Properties predicted by machine learning for possibly hypothetical materials (not simulated directly)

Calculations on Ti₃NiP₃ in C2/m with ML-DFT (r2SCAN) yield a universal elastic anisotropy (AU) of 0.3.